Ba4In3Zn [#1] was studied in ML-r²SCAN, where its interband ε2 (2 eV) equals 14.3.